Estimated by a model fitted to DFT

## HfZrO4 [Pc], Ta on Hf's site next to Zn on Zr's site, an ordered alloy
ML-DFT-HSE06 results
remark: shallow levels aren't counted
(0/−) acceptor level above the valence band: 1.07 eV

## 4H-CSi, sodium–oxygen complex (Naᵢ–Oᵢ)
estimated DFT-HSE06 results
pair binding energy (energy released on pairing) for neutral defects: 0.73 eV

## monoclinic HfO₂, strontium–potassium complex (Sr_Hf–Kᵢ)
ML-predicted DFT-HSE06 results
remark: shallow levels aren't counted
(+/−) transition level below the conduction band: 4.63 eV

## 2H-Se₂W, rhenium–tellurium complex (Re_W–Te_Se)
ML-predicted DFT-HSE06 results
pair binding energy (energy released on pairing) for (Re_W-Te_Se)[−] from Re_W[−] + Te_Se[0]: -0.04 eV

## diamond-cubic Ge [Fd-3m], Cl on Ge's site next to Si on Ge's site
ML-estimated DFT-HSE06 results
remark: shallow levels aren't counted
(3+/2+) triple donor level above the valence band: 0.01 eV

## w-AlN, arsenic–hafnium complex (As_N–Hf_Al)
ML-estimated DFT-HSE06 results
pair binding energy (energy released on pairing) for neutral defects: 0.42 eV

## Si [Fd-3m], As migration by the vacancy mechanism, diamond-cubic, on Si's site, paired with a vacancy of Si, charge -2
surrogate DFT-HSE06 results
migration barrier: 1.23 eV

## corundum (Al₂O₃), beryllium–lithium complex (Be_Al–Li_Al)
ML-estimated DFT-HSE06 results
pair binding energy (energy released on pairing) for (Be_Al-Li_Al)[3−] from Be_Al[−] + Li_Al[2−]: -0.94 eV

## sphalerite TeZn, zirconium–zirconium complex (Zr_Zn–Zr_Zn)
ML-estimated DFT-HSE06 results
pair binding energy (energy released on pairing) for neutral defects: 0.43 eV

## monoclinic GaInO₄Zn [#10], lutetium–manganese complex (Lu_Zn–Mn_Zn), alloy with ordered site occupancy
ML-DFT-HSE06 results
pair binding energy (energy released on pairing) for (Lu_Zn-Mn_Zn)[2+] from Lu_Zn[+] + Mn_Zn[+]: -0.12 eV

## wurtzite BeO, lithium–tungsten complex (Li_Be–W_Be)
ML-estimated DFT-HSE06 results
pair binding energy (energy released on pairing) for (Li_Be-W_Be)[3−] from Li_Be[−] + W_Be[2−]: -0.85 eV

## fluorite CaF₂, carbon–selenium complex (C_F–Se_F)
ML-predicted DFT-HSE06 results
pair binding energy (energy released on pairing) for (C_F-Se_F)[3−] from C_F[2−] + Se_F[−]: -0.28 eV

## alpha-quartz SiO2 [P3221], interstitial Cr next to interstitial H
ML-DFT-HSE06 results
pair binding energy (energy released on pairing) for neutral defects: 2.68 eV

## zircon-type O₄SiZr [#141], diffusion of oxygen-site carbon via oxygen vacancies, net charge 0
ML-DFT-r2SCAN results
migration barrier: 2.27 eV

## periclase (MgO), nitrogen–phosphorus complex (N_O–P_O)
surrogate DFT-HSE06 results
remark: shallow levels aren't counted
(2+/+) double donor level above the valence band: 1.93 eV

## hexagonal GaN, molybdenum–phosphorus complex (Mo_Ga–P_Ga)
surrogate DFT-HSE06 results
remark: shallow levels aren't counted
(2+/+) double donor level above the valence band: 2.65 eV

## beta-Ga2O3 [C2/m], Al on Ga's site next to Ba on Ga's site
ML-estimated DFT-HSE06 results
pair binding energy (energy released on pairing) for (Al_Ga-Ba_Ga)[−] from Al_Ga[0] + Ba_Ga[−]: 0.11 eV

## cubic BAs [F-43m], Si on As's site next to interstitial Na
estimated DFT-HSE06 results
pair binding energy (energy released on pairing) for neutral defects: 2.44 eV

## α-quartz GeO₂ [#152], interstitial tungsten diffusion, net charge +4
estimated DFT-r2SCAN results
migration barrier: 1.44 eV

## zinc-blende SZn [#216], carbon–vacancy complex (C_S–V_Zn)
ML-DFT-HSE06 results
remark: shallow levels aren't counted
(0/2−) transition level above the valence band: 1.78 eV

## h-BN [#194], cadmium–niobium complex (Cd_B–Nb_B)
ML-predicted DFT-HSE06 results
pair binding energy (energy released on pairing) for (Cd_B-Nb_B)[−] from Cd_B[−] + Nb_B[0]: 0.67 eV

## diamond (C), silicon–tin complex (Si_C–Sn_C)
ML-predicted DFT-HSE06 results
pair binding energy (energy released on pairing) for (Si_C-Sn_C)[0] from Si_C[0] + Sn_C[0]: -3.18 eV

## tungstenite (S₂W) [#194], oxygen–nickel complex (O_S–Niᵢ)
ML-estimated DFT-HSE06 results
pair binding energy (energy released on pairing) for (O_S-Niᵢ)[0] from O_S[0] + Niᵢ[0]: 0.16 eV

## hexagonal La₂O₃, manganese–sodium complex (Mn_La–Na_La)
ML-predicted DFT-HSE06 results
remark: shallow levels aren't counted
(2−/3−) triple acceptor level above the valence band: 2.81 eV